# Properties predicted by machine learning for known or invented materials (not calculations)

According to ML-r2SCAN, the (011) surface of AgPdPtSe3 (Cmcm) has a tensile surface stress averaged over directions of 0.50 N/m.

According to ML-r²SCAN+rVV10 shifted to the HSE06 gap, K2ThI6 (P2_1/c) has a refractive index at long wavelengths of 1.94.